Surrogate-model predictions

Task: estimate the surrogate HSE06 result for a nearest-neighbor pair of a N atom at an interstitial site and Zr at a Ga site in β-Ga2O3 (remark: shallow levels aren't counted).
Answer: depth of the +2/+1 level below the CBM 2.36 eV

Q: What does surrogate r2SCAN give for vacancy-mediated As_P (V_P partner) [+1] in GaP (zinc-blende)?
A: The migration barrier is 2.83 eV.

Q: What does ML-predicted HSE06 give for the +2 state of C_N with a neighbouring V_N in β-Si3N4?
A: The migration barrier is 4.17 eV.

Q: What does estimated HSE06 give for interstitial Cu next to interstitial Cu in α-Al2O3 (remark: shallow levels aren't counted)?
A: The ε(+2/0) − E_V is 6.38 eV.

Q: What does surrogate HSE06 give for an interstitial Ni atom and a single As atom replacing N on neighbouring sites in wurtzite GaN?
A: The binding energy with pair and constituents neutral is 0.29 eV.

Task: estimate the ML-predicted HSE06 result for substitutional C on the S site as a nearest neighbour of the Zr_Mo substitutional defect in bulk 2H-MoS2.
Answer: association energy for C_S(0) + Zr_Mo(-2) + 2 h⁺ → C_S–Zr_Mo(0) 0.77 eV

Q: What does ML-predicted HSE06 give for a nearest-neighbor pair of a Mn atom at an interstitial site and interstitial Mn in 3C-SiC?
A: The binding energy of the pair in charge state +3 is 0.09 eV.

Task: estimate the estimated HSE06 result for a complex of Sb substituting for Sn and substitutional As on the O site at nearest-neighbour separation in rutile SnO2 (remark: shallow levels aren't counted).
Answer: transition level below conduction band (+4/+2) 1.86 eV

Q: What does ML-predicted HSE06 give for Cl replacing a Ge atom beside a B_Ge substitution in germanium?
A: The binding energy (attraction positive) for B_Ge(-1) + Cl_Ge(+2) → B_Ge–Cl_Ge(+1) is 0.58 eV.

Q: What does estimated HSE06 give for a complex of strontium substituting for hafnium and tungsten in place of one zirconium atom in HfZrO4 [Pc] (an ordered alloy)?
A: The binding energy (positive if they attract) (Sr_Hf(-2) + W_Zr(-1) → Sr_Hf–W_Zr(-3)) is -0.1 eV.

Task: estimate the ML-estimated HSE06 result for substitutional Ca on the Zn site in the first coordination shell of one P atom in place of a host Se atom in zinc-blende ZnSe.
Answer: binding energy (positive if they attract) (Ca_Zn(0) + P_Se(+1) → Ca_Zn–P_Se(+1)) 0.34 eV

Q: What does ML-HSE06 give for Sb replacing a Be atom beside Na replacing a Be atom in wurtzite BeO (remark: shallow levels aren't counted)?
A: The 0/-2 level relative to the VBM is 7.09 eV.